Machine-learning estimates, not calculations

monoclinic HfO2 (P21/c), oxygen atom at an interstitial site beside interstitial nickel by surrogate HSE06 => charge-neutral pair binding energy 2.23 eV
4H-SiC, As occupying one Si site directly beside the S-on-C substitution by estimated HSE06 => binding energy, neutral complex from neutral partners 1.05 eV
β-Ga2O3, Ti_Ga-Ga_i pair by surrogate HSE06 => binding energy of the +4 complex -0.92 eV
ZrO2, Al on Zr moving with a neighbouring V_Zr with charge -5, monoclinic by ML-r2SCAN => rate-limiting migration barrier 2.21 eV
TaN, vacancy-mediated Sn_N (V_N partner), WC-type by ML-predicted r2SCAN => migration enthalpy 5.51 eV
wurtzite AlN, complex of tin replacing an aluminum atom and a titanium atom occupying an aluminum site by ML-HSE06 => Fermi-level-dependent binding energy at mid-gap -0.53 eV
Ge, interstitial Au atoms in charge state +1, diamond-cubic by estimated r2SCAN => activation energy for migration 0.19 eV
hafnon, HfSiO4, Be_Si-F_O complex by ML-estimated HSE06 => binding energy with the Fermi level at mid-gap 2.1 eV
α-SnO, nearest-neighbour pair of Zn occupying one Sn site and one F atom in place of a host O atom by surrogate HSE06 (remark: shallow levels aren't counted) => location of ε(0/-1) above the valence band edge 0.23 eV
2H-MoS2, B on Mo's site next to O on S's site by ML-predicted HSE06 => complex binding energy, B_Mo(0) + O_S(0) → B_Mo–O_S(0) 0.28 eV
silicon, Ag on Si's site next to interstitial F by estimated HSE06 (remark: shallow levels aren't counted) => ε(0/-1) above the valence band maximum 0.84 eV
diamond, complex of zirconium at a carbon site and a nickel interstitial by ML-HSE06 (remark: shallow levels aren't counted) => transition level for 0/-1 relative to the VBM 4.2 eV
wurtzite GaN, fluorine atom occupying a nitrogen site paired with a nitrogen atom at an interstitial site by ML-estimated HSE06 => defect-pair binding energy for F_N(+2) + N_i(-1) → F_N–N_i(+1) 3.03 eV
fluorite CaF2, Zr_Ca substitutional defect directly beside a single Mo atom replacing Ca by estimated HSE06 (remark: shallow levels aren't counted) => transition level above valence band (+4/+3) 3.55 eV
wurtzite ZnO, complex of fluorine in place of one oxygen atom and a molybdenum atom occupying a zinc site by ML-predicted HSE06 (remark: shallow levels aren't counted) => ε(+4/+3) above the valence band maximum 0.51 eV
α-Al2O3, interstitial F next to interstitial O by surrogate HSE06 => energy gain upon F_i(0) + O_i(+1) → F_i–O_i(+1) 1.01 eV
zinc-blende InP, nearest-neighbour pair of the W_In substitutional defect and an extra N atom between lattice sites by ML-predicted HSE06 (remark: shallow levels aren't counted) => thermodynamic +1/0 level above the valence band 0.98 eV
crystalline InGaZnO4, with Ga and Zn ordered in rows, O at a site normally held by Zn immediately neighbouring a single In vacancy by estimated HSE06 => complex binding energy, O_Zn(+1) + v_In(-1) → O_Zn–v_In(0) 1.79 eV
wurtzite BeO, Li-on-Be substitution as a nearest neighbour of interstitial N by ML-HSE06 (remark: shallow levels aren't counted) => transition level for +2/+1 relative to the VBM 0.81 eV
bixbyite In2O3 (Ia-3), Hf atom occupying an In site paired with substitutional Na on the In sublattice by ML-HSE06 => binding energy with the Fermi level at the conduction band's bottom 1.01 eV
GeO2 (P42/mnm), As(i)^-1, rutile by surrogate r2SCAN => energy barrier for diffusion (excluding formation) 1.01 eV
HfZrO4 (Pc), Mg occupying one Hf site in the first coordination shell of the O interstitial, an ordered alloy by ML-HSE06 => charge-conserving binding energy for Mg_Hf(0) + O_i(0) → Mg_Hf–O_i(0) 1.7 eV
rutile TiO2, Cu-on-Ti substitution next to one K atom in an interstitial position by estimated HSE06 (remark: shallow levels aren't counted) => transition level above valence band (+2/+1) 0.22 eV
rhombohedral perovskite LaAlO3, Ti on Al's site next to a vacancy of O by ML-HSE06 (remark: shallow levels aren't counted) => ε(+1/0) above the valence band maximum 4.04 eV
zinc-blende GaAs, single Be interstitial directly beside the C-on-Ga substitution by estimated HSE06 => binding energy (positive if they attract) (Fermi level at mid-gap) 0.89 eV
A-type La2O3, single Cu atom replacing La as a nearest neighbour of a single Al atom replacing La by ML-predicted HSE06 => binding energy (attraction positive) for Al_La(-1) + Cu_La(-2) → Al_La–Cu_La(-3) 0.11 eV
BN (F-43m), Se_N-Mn_i complex by ML-predicted HSE06 => defect-pair binding energy for Se_N(+1) + Mn_i(-1) → Se_N–Mn_i(0) 1.61 eV
cubic Sc2O3 (Ia-3), Ag on Sc's site next to La on Sc's site by surrogate HSE06 => energy released by the reaction Ag_Sc(-2) + La_Sc(0) → Ag_Sc–La_Sc(-2) 0.28 eV